Predictions of a model fitted to DFT for known or invented materials (not first-principles results)

ordered AlAs0.5P0.5 in P-4m2, tetragonal, P-site Ge by ML-DD-RSH-CAM (remark: further charges may be stable) => (0/-) charge transition level above the VBM 0.8 eV